crystal; space group; theory; remark; result
Ni2SnO4; Cmmm; ML-r2SCAN; without LO-TO splitting; highest optical phonon frequency at Γ 628 cm-1
Ti2FeIr; Fm-3m; ML-r2SCAN; -; B0 190 GPa
Pd3P2(01-18) surface; R-3c; ML-r2SCAN; -; electron work function 5.02 eV
NaInP2S6; Fdd2; ML-r2SCAN+rVV10; -; estimated band-gap energy 2.67 eV